formula; space group; system; theory; remark; result
LaY7Sn2B6O24; P-1; -; ML-DFT-HSE06; -; predicted bandgap 4.22 eV
SrBe3SiN4; I41/a; N vacancy; ML-DD-RSH-CAM; further charges may be stable; (0/−) CTL above the VBM 4.63 eV
amorphous arsenic-tellurium-selenium-sulfur (10 at.% As, 72 at.% Te, 13 at.% Se and 5 at.% S); -; -; ML-r2SCAN+rVV10; a learned potential made the glass; modulus of elasticity 18.3 GPa
Nb₂NiRuSn₂; #122; Sn-site Sb; ML-DFT-HSE06; further charges may be stable; (+/0) CTL above the VBM 0.57 eV
As₅SU₃; #12; (110) surface plane; ML-BEEF-vdW, on RPBE's structures; -; energy of adsorption Ead of oxygen at the BEEF-vdW level -1.03 eV
Al₃V₂; #139; -; ML-DFT-r2SCAN; -; Drude plasma energy ħΩ_p 3.29 eV
Be₈Cd₃Mg₃Se₁₅Zn; #5; -; ML-HSE06 with spin-orbit coupling where it matters, averaged at 300 K, over all directions; -; HSE06 mean hole effective mass mh* 0.82 m_0
LiScO₂ (lithium scandium oxide); #166; (01-15) surface plane; ML-DFT-r2SCAN; -; IP 5.50 eV
N₇Np₂Th₂; #227; -; ML-DFT-HSE06; -; electronic part of the relative permittivity (εel) 9.3
1L phosphorene/Re(10-10); -; -; ML-r2SCAN+rVV10 with HSE06 band edges; this method failed a lab check; n-type Schottky barrier 0.70 eV
LiH(100) contacted by CaTi₂O₄(001); -; -; ML-r2SCAN+rVV10 with HSE06 band edges; this method failed a lab check; n-type Schottky barrier 1.01 eV
AlAuZn₂; #225; (110) surface plane; an ML model of the study of adsorption in HSE06+D4 (starting from r2SCAN's structures); -; E_ads(Cl) from HSE06+D4 -1.32 eV
In2AsP; R3m; interstitial H; ML-r2SCAN+rVV10 with HSE06 band edges; further charges may be stable; (+/0) CTL above the VBM 0.82 eV
ordered YGa₀.₅Al₀.₅O₃; #14; -; ML-DFT-r2SCAN; -; ε_elec from r2SCAN 4.01
YIr on top of 3C-SiC(001); -; -; ML-r2SCAN with HSE06 band edges; this method failed a lab check; n-type Schottky barrier 0.48 eV
Br₂O₅ (bromine(V) oxide); #194; -; ML-r2SCAN+rVV10; -; hole eff. mass 1.97 m_0
AlCa₃P₃; #62; Al-site Mg; ML-r2SCAN with HSE06 band edges; further charges may be stable; (0/−) CTL above the VBM 0.10 eV
AlₓGa₁₋ₓSb (x = 0.6875)/Al₀.₆₂₅Ga₀.₃₇₅As₀.₁₂₅Sb₀.₈₇₅ heterostructure, coherently strained to (001)-oriented In₀.₅Ga₀.₅P₀.₅Sb₀.₅; -; -; ML-HSE06 + spin-orbit coupling; this method failed a lab check; conduction band lineup (Al₀.₆₂₅Ga₀.₃₇₅As₀.₁₂₅Sb₀.₈₇₅ measured from Al₀.₆₈₇₅Ga₀.₃₁₂₅Sb) 0.04 eV
CrLiSe₂; #164; -; ML-DFT-r2SCAN; -; conduction-band effective mass 0.95 m_0
melt-quenched amorphous Zr₁₄.₃B₁₂.₇Zn₁₂.₇O₆₀.₃; -; -; ML-r2SCAN+rVV10; a learned potential made the glass; formation energy per atom -2.76 eV atom⁻¹
In₂₈La₇PdPt₇Sr₂₁; #123; -; ML-DFT-r2SCAN; -; intrinsic resistivity at 300 K 75 micro-ohm cm
Ba6Pt2In; C2/m; -; ML-DFT-r2SCAN; -; bulk modulus B 15.1 GPa
GePtSc; #62; -; ML-DFT-r2SCAN; without LO-TO splitting; highest Γ-point phonon frequency 271 cm⁻¹
N₄ScTi₃; #221; -; ML-DFT-r2SCAN; -; average linear thermal expansion coefficient at 300 K 7.5 10⁻⁶/K